# Estimates from a network trained on simulations for known or invented materials

## non-crystalline Al18.6Y16Sc7.6O46.8N11
an ML model of a learned potential results
density: 4.1 g/cm³

## non-crystalline La-Ti-Ta-O (cation ratio La:Ti:Ta = 52:29:19)
an ML model of a learned potential results
density: 6.0 g/cm³

## non-crystalline Si-Sr-Al-O (cation ratio Si:Sr:Al = 63:29:8)
an ML model of a learned potential results
density: 3.0 g/cm³

## amorphous As19Ga3Ge4Se74
an ML model of a learned potential results
density: 4.2 g/cm³

## non-crystalline Ta-doped SiO2 (18 cation % Ta)
an ML model of a learned potential results
density: 3.1 g/cm³

## amorphous Sb12Si4Te68S16
an ML model of a learned potential results
density: 5.3 g/cm³

## amorphous Si10Ge9Te48Se33
an ML model of a learned potential results
density: 4.6 g/cm³

## non-crystalline Si-Mg-Ta-Sr-O (cation ratio Si:Mg:Ta:Sr = 52:25:11:12)
an ML model of a learned potential results
density: 3.5 g/cm³

## non-crystalline Al36.6Y7O38.3N18
an ML model of a learned potential results
density: 3.5 g/cm³

## non-crystalline antimony-tellurium-sulfur (38 at.% Sb, 22 at.% Te and 40 at.% S)
an ML model of a learned potential results
density: 4.8 g/cm³

## amorphous Si78Al13Sc9 oxide
an ML model of a learned potential results
density: 2.3 g/cm³

## amorphous As51Y49 oxynitride with 18% N
an ML model of a learned potential results
density: 4.7 g/cm³